Estimated by a model fitted to DFT

| compound | case | theory | result |
|---|---|---|---|
| monoclinic HfO2 | La occupying one Hf site immediately neighbouring an extra F atom between lattice sites | ML-predicted HSE06 | binding energy of the complex formed via La_Hf(0) + F_i(+1) → La_Hf–F_i(+1) 1.68 eV |
| 4H-SiC | interstitial Ni and one As atom in place of a host C atom on neighbouring sites | ML-HSE06 | reaction energy gain for As_C(+1) + Ni_i(-1) → As_C–Ni_i(0) 0.7 eV |